To the reader: each result here is what a machine-learned model estimates the named functional would give, not a calculation or measurement. Some random noise has been added.

The ML-r²SCAN result for the best-site segregation energy of As substituting for Si at the interface of ZrC (rock salt) on Si(110) (remark: an idealized interface) is -1.2 eV.
The ML-r²SCAN result for the segregation energy of the TiSi2/Ge(001) interface with interstitial Mn (remark: an idealized interface) is about -2.98 eV.
The short answer is that the ML-r²SCAN+rVV10 work of separation for Pd(001)/rock salt-type MgO(110) with 7.4e14 atoms/cm² of S between film and substrate (remark: this method failed a lab check: a work of adhesion's change between two substrates) is about 0.8 J m⁻².
[ML-r²SCAN] The interface segregation energy (lowest-energy interface site minus semiconductor bulk site) for an interstitial Ta atom sitting between the Hf0.9Si0.1O1.45N0.36 film and the SiGe(001) surface (remark: an idealized interface; a learned potential made the glass) is -3.30 eV.
The ML-HSE06 data give the Eb (neutral defects, positive if bound) for P_Se–Sc_i in 2H-tungsten diselenide (#194) as 2.2 eV.
For reference, the ML-r²SCAN+rVV10 relaxed work of separation for Ni(111) on wurtzite-type AlN(10-10) with 9.7e14 H atoms per square centimetre where the two meet (remark: this method failed its lab check) is 1.50 J m⁻².
As for interstitial S in the interfacial region of Sn0.6Zn0.4O1.6/Si(001) (remark: an idealized interface; a learned potential made the glass), the segregation energy with ML-r²SCAN comes out at -2.32 eV.
ML-HSE06 predicts the pairing energy for neutral defects (isolated defects minus complex) for the cobalt-rhenium pair (Co_i–Re_Ge) in diamond-cubic Ge (Fd-3m, #227) to be 1.7 eV.
In this work, the relaxed separation work for a film of Cr(110) on rock salt-type NaF(001) with 1/3 ML of Mn at the interface (remark: this method failed a lab check: a work of adhesion's change between two substrates) at the ML-r²SCAN+rVV10 level is about 1.1 J m⁻².
